{"compound": "Cr2NiPbO8", "space_group": "C2/m", "system": "(110) face, from the bulk band edges", "method": "ML-r2SCAN+U", "ionization energy [eV]": 8.27}
{"compound": "C6H4BrNO", "space_group": "P2_1/c", "system": "(010) face, from the bulk band edges", "method": "ML-DFT-HSE06", "ionization energy [eV]": 6.13}